# Estimates from a network trained on simulations

* amorphous S0.52As0.48: ML-r2SCAN+rVV10 (remark: a learned potential made the glass) Young's modulus E 15.5 GPa
* amorphous Al0.89Nb0.07Ti0.04Ox: ML-r2SCAN+rVV10 (remark: a learned potential made the glass) Young's modulus E 157 GPa
* amorphous Ti73Zr15Nb12 oxide: ML-r2SCAN+rVV10 (remark: a learned potential made the glass) Young's modulus E 121 GPa
* amorphous Co0.56B0.34Zr0.1: ML-r2SCAN (remark: a learned potential made the glass; the modulus is about 15% above a fully relaxed glass's) Young's modulus E 202 GPa
* amorphous Zn0.45Al0.43Ga0.12Ox: ML-r2SCAN+rVV10 (remark: a learned potential made the glass) Young's modulus E 111 GPa
* amorphous Si43S57: ML-r2SCAN+rVV10 (remark: a learned potential made the glass) Young's modulus E 20.3 GPa
* amorphous As52Sb8Se34Te6: ML-r2SCAN+rVV10 (remark: a learned potential made the glass) Young's modulus E 19.0 GPa
* amorphous Al16Te48Se28S8: ML-r2SCAN+rVV10 (remark: a learned potential made the glass) Young's modulus E 21.0 GPa
* amorphous Te0.72Hf0.23In0.05: ML-r2SCAN+rVV10 (remark: a learned potential made the glass) Young's modulus E 27.9 GPa
* amorphous Se0.3Sb0.27Ge0.25Sn0.18: ML-r2SCAN+rVV10 (remark: a learned potential made the glass) Young's modulus E 34.8 GPa
* amorphous Si0.45Mg0.38Zr0.17Ox: ML-r2SCAN+rVV10 (remark: a learned potential made the glass) Young's modulus E 99 GPa
* amorphous Sr32Si29Nb26Al13 oxide: ML-r2SCAN+rVV10 (remark: a learned potential made the glass) Young's modulus E 66 GPa
* amorphous B0.96Ta0.04Ox: ML-r2SCAN+rVV10 (remark: a learned potential made the glass) Young's modulus E 34.0 GPa
* amorphous Ga47Ti27Al26 oxide: ML-r2SCAN+rVV10 (remark: a learned potential made the glass) Young's modulus E 122 GPa
* amorphous Pt0.51Fe0.24P0.18Ni0.07: ML-r2SCAN (remark: a learned potential made the glass; the modulus is about 15% above a fully relaxed glass's) Young's modulus E 110 GPa
* amorphous Sc0.66N0.34: ML-r2SCAN (remark: a learned potential made the glass; the modulus is about 15% above a fully relaxed glass's) Young's modulus E 117 GPa
* amorphous BaZnMgOx (Ba:Zn:Mg = 41:32:27): ML-r2SCAN+rVV10 (remark: a learned potential made the glass) Young's modulus E 58 GPa
* amorphous Ni0.54Ti0.34B0.12: ML-r2SCAN (remark: a learned potential made the glass; the modulus is about 15% above a fully relaxed glass's) Young's modulus E 132 GPa
* amorphous In85Sn8Zn7 oxide: ML-r2SCAN+rVV10 (remark: a learned potential made the glass) Young's modulus E 110 GPa
* amorphous Ta0.43Ge0.27Ti0.17Zr0.13Ox: ML-r2SCAN+rVV10 (remark: a learned potential made the glass) Young's modulus E 87 GPa
* amorphous Ta74Ti15Cu11 oxide: ML-r2SCAN+rVV10 (remark: a learned potential made the glass) Young's modulus E 94 GPa
* amorphous Ni0.77Hf0.16Al0.07: ML-r2SCAN (remark: a learned potential made the glass; the modulus is about 15% above a fully relaxed glass's) Young's modulus E 123 GPa
* amorphous Se0.37Ge0.27Ga0.23Ag0.13: ML-r2SCAN+rVV10 (remark: a learned potential made the glass) Young's modulus E 49.2 GPa
* amorphous Zn0.5Ge0.39Ga0.11Ox: ML-r2SCAN+rVV10 (remark: a learned potential made the glass) Young's modulus E 82 GPa
* amorphous Si0.8P0.13Ti0.07Ox: ML-r2SCAN+rVV10 (remark: a learned potential made the glass) Young's modulus E 62 GPa
* amorphous Co0.62B0.19Mo0.19: ML-r2SCAN (remark: a learned potential made the glass; the modulus is about 15% above a fully relaxed glass's) Young's modulus E 190 GPa
* amorphous Zn33Si67 at 2.404 g/cm³: ML-r2SCAN+rVV10 (remark: a learned potential made the glass) Young's modulus E 106 GPa
* amorphous As14Se38S30Te18: ML-r2SCAN+rVV10 (remark: a learned potential made the glass) Young's modulus E 14.0 GPa
* amorphous Ti0.45Al0.31La0.24Ox: ML-r2SCAN+rVV10 (remark: a learned potential made the glass) Young's modulus E 111 GPa
* amorphous Te0.48Mg0.28Hf0.24Ox: ML-r2SCAN+rVV10 (remark: a learned potential made the glass) Young's modulus E 72 GPa
* amorphous Zn68Ge17W9In6 oxide: ML-r2SCAN+rVV10 (remark: a learned potential made the glass) Young's modulus E 82 GPa
* amorphous hafnium yttrium oxynitride (Hf0.66Y0.34O1.331N0.333): ML-r2SCAN+rVV10 (remark: a learned potential made the glass) Young's modulus E 138 GPa